Surrogate-model predictions

When Fe(111)/RuAl2(001) is calculated with ML-estimated r2SCAN+rVV10 (remark: this method failed a lab check: work of separation), the ideal work of separation is 3.1 J m-2.

When WB2(0001)/Sr2PdO3(001) is calculated with ML-estimated r2SCAN+rVV10 (remark: this method failed a lab check: work of separation), the ideal work of separation is 1.7 J m-2.

When monoclinic MoO2(100)/KDyS2(10-14) is calculated with ML-estimated r2SCAN+rVV10 (remark: this method failed a lab check: work of separation), the ideal work of separation is 0.85 J m-2.

When Pnma LaInO3(100) on I-42d CdSnP2(110) is calculated with ML-estimated r2SCAN+rVV10, the ideal work of separation is 1.23 J m-2.

When PdHg(101)/BaAgP(10-10) is calculated with ML-estimated r2SCAN+rVV10 (remark: this method failed a lab check: work of separation), the ideal work of separation is 1.05 J m-2.

We ran ML-estimated r2SCAN+rVV10 on cubic CdS(110)/Au2O3(110) and found that its ideal work of separation is 2.21 J m-2.

When P42/mnm MnF2(100) on I-42d CaGeN2(110) is calculated with ML-estimated r2SCAN+rVV10, the ideal work of separation is 1.11 J m-2.

When C2/m Ni3Sn4(001) on Pca21 PtGeSe(010) is calculated with ML-estimated r2SCAN+rVV10 (remark: this method failed a lab check: work of separation), the ideal work of separation is 1.35 J m-2.

We ran ML-estimated r2SCAN+rVV10 on La(111) on a Ta-terminated Ta2B(001) substrate (remark: this method has passed no lab check, and failed one on pairs that react) and found that its ideal work of separation is 2.77 J m-2.

When Pm-3m LaZn(100) on P43212 ZnP2(001) is calculated with ML-estimated r2SCAN+rVV10 (remark: this method failed a lab check: work of separation), the ideal work of separation is 1.88 J m-2.

We ran ML-estimated r2SCAN+rVV10 on In(101)/InP(100) (remark: this method failed a lab check: work of separation) and found that its ideal work of separation is 1.2 J m-2.

When Fd-3m LaPt2(111) on I4/mmm In(001) is calculated with ML-estimated r2SCAN+rVV10, the ideal work of separation is 2.21 J m-2.

When LaNi2(111)/SrMg2As2(0001) is calculated with ML-estimated r2SCAN+rVV10 (remark: this method failed a lab check: work of separation), the ideal work of separation is 1.23 J m-2.

We ran ML-estimated r2SCAN+rVV10 on NiMnSb(100)/YMg(110) and found that its ideal work of separation is 2.81 J m-2.

When PbF2(111)/AlAs(111)B is calculated with ML-estimated r2SCAN+rVV10, the ideal work of separation is 0.96 J m-2.

We ran ML-estimated r2SCAN+rVV10 on P3121 BeF2(10-11) on P3121 Se(10-10) and found that its ideal work of separation is 0.26 J m-2.